tin disulfide (space group No. 72), neutral Sn vacancy (V_Sn), Sn-rich by ML-r2SCAN+rVV10 => formation energy E_f 3.02 eV
RhCoGe2 (space group No. 164) by ML-r2SCAN+rVV10 => enthalpy of formation -0.26 eV/atom
ScPt on AlN (000-1) by ML-r2SCAN with HSE06 band edges (remark: this method failed a lab check) => electron Schottky barrier 2.29 eV
amorphous Ge18Se43Te39 by ML-r2SCAN+rVV10 (remark: a learned potential made the glass) => dens. 4.84 g/cm^3